Values estimated by a neural network for materials that may not exist.

Lu<sub>3</sub>NbO<sub>7</sub> in Cm
functional: ML-r2SCAN shifted to the HSE06 gap
E<sub>onset</sub> (direct absorption, α = 1/μm): 4.71 eV

Na5PaS5 in C2/m
functional: ML-r2SCAN shifted to the HSE06 gap
E<sub>onset</sub> (direct absorption, α = 1/μm): 3.29 eV

Cs<sub>3</sub>BWO<sub>7</sub> in Pc
functional: ML-r2SCAN shifted to the HSE06 gap
E<sub>onset</sub> (direct absorption, α = 1/μm): 5.29 eV

Cs<sub>2</sub>AgBiF<sub>6</sub> in Fm-3m
functional: ML-r2SCAN shifted to the HSE06 gap with spin–orbit coupling
E<sub>onset</sub> (direct absorption, α = 1/μm): 4.47 eV